Estimated by a model fitted to DFT

* α-quartz SiO2 (P3221), Ge on Si's site next to interstitial Si: ML-predicted HSE06 binding energy in the neutral charge state 1.5 eV
* beta-Ga2O3 (C2/m), La on the Ga sublattice immediately neighbouring Ba occupying one Ga site: surrogate HSE06 binding energy (Fermi level at mid-gap) 0.27 eV
* C (Fd-3m), 1NN complex of O at an interstitial site with substitutional As on the C site: ML-estimated HSE06 binding energy with the Fermi level at the conduction band's bottom 2.71 eV
* 2H-WSe2, interstitial hydrogen beside tungsten substituting for selenium: surrogate HSE06 binding energy at E_F = the valence band's top 0.19 eV